Estimates for ideal, clean interfaces

We ran ML-estimated r2SCAN+rVV10 on the hexagonal TaSi2(10-11)/triclinic HfZrO4(110) [baddeleyite (110)] interface (remark: this method failed a lab check: work of separation) and found that its work of separation is 1.48 J/m².
When the hexagonal Ta2GaC(0001)/anti-Ruddlesden-Popper Ca4P2O(001) interface is calculated with ML-estimated r2SCAN+rVV10 (remark: this method failed a lab check: work of separation), the work of separation is 1.53 J/m².
We ran ML-estimated r2SCAN+rVV10 on the cubic MgAg(100)/wurtz-stannite Cu2CdSiSe4(010) interface (remark: this method failed a lab check: work of separation) and found that its work of separation is 0.86 J/m².
When the fcc Al(100)/rhombohedral MoS2(0001) interface is calculated with ML-estimated r2SCAN+rVV10 (remark: this method failed a lab check: work of separation), the work of separation is 0.42 J/m².